Machine-learning estimates, not calculations

formula; functional; remark; work of separation [J m-2]
Cu(100) (Fm-3m)/WB(001) (I41/amd) interface; ML-estimated r²SCAN+rVV10; -; 3.95
Ga2AsP(001) (P-4m2) [zincblende (100)]/WS2(0001) (P63/mmc) interface; ML-estimated r²SCAN+rVV10; -; 0.31
Ti2N(110) (P42/mnm)/CoF2(110) (P42/mnm) interface; ML-estimated r²SCAN+rVV10; this method failed a lab check: work of separation; 2.59
Ti2AlC(0001) (P63/mmc)/OsSb2(110) (Pnnm) interface; ML-estimated r²SCAN+rVV10; this method failed a lab check: work of separation; 3
GaN(110) (F-43m)/PbTi3O7(101) (P21/m) interface; ML-estimated r²SCAN+rVV10; -; 0.82
Hf2Si(001) (I4/mcm)/PrMg(111) (Pm-3m) interface; ML-estimated r²SCAN+rVV10; -; 2.64
MoSi2(101) (I4/mmm)/Al(100) (Fm-3m) interface; ML-estimated r²SCAN+rVV10; -; 2.52
Zr9S2(101) (I41/amd)/ZnSnF6(01-12) (R-3) interface; ML-estimated r²SCAN+rVV10; this method failed a lab check: work of separation; 3.25
NiSi(001) (Pnma)/Co2MnSi(111) (Fm-3m) interface; ML-estimated r²SCAN+rVV10; -; 4.34
Au(001)–rock salt-type SrO(001) interface; ML-estimated r²SCAN+rVV10; this method failed a lab check: a work of adhesion's change between two substrates; 0.92
BAs(100) (F-43m)/AlF3(01-12) (R-3c) interface; ML-estimated r²SCAN+rVV10; -; 0.49
TiSi2(021) (Cmcm)/NiSb2(010) (Pnnm) interface; ML-estimated r²SCAN+rVV10; -; 1.57
P-6m2 WC(10-11) on Im-3m W(111); ML-estimated r²SCAN+rVV10; -; 5.89
TmTl(100) (Pm-3m)/MoO2(100) (P21/c) interface; ML-estimated r²SCAN+rVV10; -; 3.65
P-421c Pd4S(001) on Fd-3m La2Sn2O7(100); ML-estimated r²SCAN+rVV10; this method failed a lab check: work of separation; 2.01
Rh(111) (Fm-3m)/Si2CN4(100) (Aea2) interface; ML-estimated r²SCAN+rVV10; this method failed a lab check: work of separation; 1.97